Machine-learning estimates, not calculations

compound & space group & case & functional & result \\
\hline
CdTe & - & +2 state of Ti on interstitial sites, zinc-blende & ML-estimated HSE06 & rate-limiting migration barrier 1.11 eV \\
SnO2 & P42/mnm & interstitial N diffusion, rutile, charge +5 & ML-r2SCAN & diffusion barrier 0.96 eV \\
YOF & - & Nb_Y + V_Y complex [-1], rhombohedral & ML-r2SCAN & hopping barrier for long-range diffusion 3.43 eV \\
bulk hexagonal BN & - & interstitial Cu in charge state -1 & ML-estimated r2SCAN & rate-limiting migration barrier 0.14 eV \\
Ir & Fm-3m & Se_Ir–V_Ir pair, fcc & estimated r2SCAN & diffusion barrier 2.03 eV \\
CaF2 & - & N in interstitial configuration [+3], fluorite-type & estimated HSE06 & diffusion barrier 1.01 eV \\
SiC & P63mc & +3 state of Cr_int, 4H & ML-estimated r2SCAN & activation energy for migration 3 eV \\
tetragonal ZrO2 & - & -1 state of Au on interstitial sites & surrogate r2SCAN & hopping barrier for long-range diffusion 1.37 eV \\
Sc2O3 & - & +2 state of Te(i), bixbyite & estimated r2SCAN & migration barrier 1.75 eV \\
AlAs & F-43m & Co migration by the interstitial mechanism, zinc-blende, charge 0 & ML-HSE06 & long-range migration barrier 0.44 eV \\
GaAs & F-43m & interstitial Pd diffusion, zinc-blende, charge 0 & ML-estimated HSE06 & migration enthalpy 0.37 eV \\
SnO & P4/nmm & Mo_i^0, tetragonal & estimated r2SCAN & migration barrier 0.92 eV \\